crystal	symmetry	case	theory	ionization potential (IP) [eV]
(011) GaNaK₂P₂ surface	#72	from the bulk band edges	ML-r2SCAN+rVV10	3.75
SrNpBr6	R-3	(01-12) surface, from the bulk band edges	ML-HSE06	7.90